amorphous Se75Ge13Te12 | ML-r2SCAN+rVV10 (remark: a learned potential made the glass) | Young's modulus (Y) 13.6 GPa